These calculated values have been blurred a little, so none is exact

With approximate HSE06, we obtain for N on O's site next to interstitial F in monoclinic HfO2 (remark: N_O–F_i(+3) can rearrange into a lower defect; the host may rearrange around N_O–F_i(+3); N_O–F_i can rearrange into a lower defect; F_i can rearrange into a lower defect) a defect-pair binding energy for N_O(+4) + F_i(-1) → N_O–F_i(+3) of 2.22 eV.
With approximate HSE06, we obtain for the 1NN complex of the Al vacancy with Mg at a site normally held by Al in α-Al2O3 (remark: Mg_Al–v_Al(0) can rearrange into a lower defect; Mg_Al–v_Al can rearrange into a lower defect; the host may rearrange around v_Al(+1); v_Al can rearrange into a lower defect) a binding energy (positive if they attract) (Mg_Al(-1) + v_Al(+1) → Mg_Al–v_Al(0)) of 0.87 eV.